Throughout this document, values are a machine-learned model's estimates of what the named functional would produce, not calculations or measurements. Some random noise has been added.

The value we adopt for the ML-predicted hybrid DFT (HSE06) binding energy (positive if they attract) (between neutral defects) of a Cl-on-O substitution neighboring Sc in an interstitial position in alpha-Al2O3 (R-3c, rhombohedral) is -1.7 eV.
The binding energy (positive if they attract) (between neutral defects) for a defect pair of beryllium at the gallium position and a gallium vacancy in IGZO (InGaZnO4) (P2/m, monoclinic, an ordered alloy), according to ML-predicted hybrid DFT (HSE06), is about -0.2 eV.
The Eb (positive means attraction) for neutral defects obtained with ML-predicted hybrid DFT (HSE06) for the Sc-Nb pair (ScZn–NbZn) in wurtzite zinc(II) oxide is about 0.2 eV.
The binding energy (positive if they attract) (between neutral defects) that ML-predicted hybrid DFT (HSE06) assigns to Hf on Ti's site next to interstitial Cl in tetragonal SrTiO3 (I4/mcm) is about 1.04 eV.
ML-predicted hybrid DFT (HSE06) | the Na-Li pair (Na_Si–Li_i) in beta-Si3N4 | pairing energy for neutral pair from neutral constituents (energy cost of separating the pair) | 5.3 eV
Evaluating the binding energy for neutral pair from neutral constituents (positive if bound) for the vacancy-Au pair (v_C–Au_i) in zinc blende silicon carbide with ML-predicted hybrid DFT (HSE06) gives about 7.6 eV.
For Sb on O's site next to Ta on N's site in Si2N2O (Cmc21), the binding energy (positive if they attract) (between neutral defects) at the ML-predicted hybrid DFT (HSE06) level of theory is 0.96 eV.
According to ML-predicted hybrid DFT (HSE06), the defect-pair binding energy (all species neutral, positive for attraction) for 1L MoTe<sub>2</sub> containing arsenic on the Mo sublattice and an extra tungsten atom on the monolayer as nearest neighbours equals about 3.1 eV.
For a pair made of an interstitial ruthenium atom and a cobalt-for-germanium substitution in rutile GeO2 (P4_2/mnm, no. 136), the binding energy (positive means attraction) for neutral pair from neutral constituents expected from ML-predicted hybrid DFT (HSE06) is 3.6 eV.
For tungsten on the Te sublattice next to the boron-on-Te substitution in 1L MoTe<sub>2</sub>, the pair stabilization energy (energy saved by combining two neutral defects into a neutral complex) expected from ML-predicted hybrid DFT (HSE06) is about 0.65 eV.
